Output of a DFT surrogate for possibly hypothetical materials (not calculations).

We ran ML-HSE06 hybrid DFT on LiFeTcO₄ in Imma, orthorhombic and found that its estimated band gap is 2.1 eV.